Machine-learning estimates, not calculations

| Compound | Method | Remark | Result |
|---|---|---|---|
| Sc(0001) on a Sr-terminated orthorhombic perovskite-type SrSnO3(010) substrate | surrogate r2SCAN+rVV10 | this method failed a lab check: a work of adhesion's change between two substrates | work of separation (WoS) 1.75 J m⁻² |
| Mg2Si(111) [Fm-3m]/ZnSe(111)A [F-43m] interface | surrogate r2SCAN+rVV10 | - | work of interfacial separation 1.03 J m⁻² |
| ZrNi3(0001) [P63/mmc]/Ti2AlC(0001) [P63/mmc] interface | surrogate r2SCAN+rVV10 | - | work of interfacial separation 4.52 J m⁻² |
| Ni(111) on MgWO4(−111) (wolframite structure) | surrogate r2SCAN+rVV10 | this method failed a lab check: a work of adhesion's change between two substrates | work of separation (WoS) 1.1 J m⁻² |
| Ti2O(01-11) [P-3m1]/CaSnO3(010) [Pnma] interface | surrogate r2SCAN+rVV10 | this method failed a lab check: work of separation | work of interfacial separation 3.77 J m⁻² |
| ZrO2(110) [Fm-3m]/TmNiSb(110) [F-43m] interface | surrogate r2SCAN+rVV10 | - | work of interfacial separation 1.78 J m⁻² |
| ZrIr3(100) [Pm-3m]/ScPtSb(100) [F-43m] interface | surrogate r2SCAN+rVV10 | this method failed a lab check: work of separation | work of interfacial separation 3.27 J m⁻² |
| BaTe(100) [Fm-3m]/InNbO4(010) [P2/c] interface | surrogate r2SCAN+rVV10 | - | work of interfacial separation 1.27 J m⁻² |